Learned estimates of DFT results for real and hypothetical materials (not calculations).

According to ML-DFT (r2SCAN), a TiV gate electrode on amorphous ZrO2 (remark: a learned potential made the glass) has an unrelaxed W_sep of 4.44 J/m².
According to ML-DFT (r2SCAN), YIr on amorphous SiO2 (remark: a learned potential made the glass) has an unrelaxed W_sep of 1.99 J/m².
According to ML-DFT (r2SCAN), a Bi3Ni gate electrode on amorphous HfO2 (remark: a learned potential made the glass) has an unrelaxed W_sep of 0.17 J/m².
At the ML-DFT (r2SCAN) level, a crystalline Zr3Ta gate electrode on amorphous HfO2 (remark: a learned potential made the glass) shows an unrelaxed W_sep of 3.87 J/m².
At the ML-DFT (r2SCAN) level, a crystalline V3Pb gate electrode on amorphous Al2O3, interfacial oxygen 4.5 nm⁻² (remark: a learned potential made the glass) shows an unrelaxed W_sep of 1.77 J/m².
At the ML-DFT (r2SCAN) level, a largely disordered SrTa gate electrode on amorphous HfO2 (remark: a learned potential made the glass) shows an unrelaxed W_sep of 3.20 J/m².
At the ML-DFT (r2SCAN) level, a crystalline Ni3Ir gate electrode on amorphous SiO2 (remark: a learned potential made the glass) shows an unrelaxed W_sep of 0.69 J/m².
At the ML-DFT (r2SCAN) level, VSn on amorphous Al2O3 (remark: a learned potential made the glass) shows an unrelaxed W_sep of 0.46 J/m².
According to ML-DFT (r2SCAN), a Ru3Mn gate electrode on amorphous Al2O3, interfacial oxygen 4.5 nm⁻² (remark: a learned potential made the glass) has an unrelaxed W_sep of 1.69 J/m².
According to ML-DFT (r2SCAN), a crystalline Mg3Au gate electrode on amorphous HfO2 (remark: a learned potential made the glass) has an unrelaxed W_sep of 2.19 J/m².
According to ML-DFT (r2SCAN), a crystalline Ti3MoC4 gate electrode on amorphous SiO2 (remark: a learned potential made the glass) has an unrelaxed W_sep of 0.64 J/m².
At the ML-DFT (r2SCAN) level, Al3Ru on amorphous HfSiO4 with 4.5 O/nm² between them (remark: a learned potential made the glass) shows an unrelaxed W_sep of 2.05 J/m².
According to ML-DFT (r2SCAN), a Nb3Ir gate electrode on amorphous ZrO2 (remark: a learned potential made the glass) has an unrelaxed W_sep of 3.34 J/m².
According to ML-DFT (r2SCAN), a crystalline Au3Tc gate electrode on amorphous ZrO2, interfacial oxygen 7 nm⁻² (remark: a learned potential made the glass) has an unrelaxed W_sep of 2.62 J/m².
At the ML-DFT (r2SCAN) level, an AuBe gate electrode on amorphous ZrO2 (remark: a learned potential made the glass) shows an unrelaxed W_sep of 2.71 J/m².
According to ML-DFT (r2SCAN), a MoTi gate electrode on amorphous HfSiO4, interfacial oxygen 4.5 nm⁻² (remark: a learned potential made the glass) has an unrelaxed W_sep of 2.18 J/m².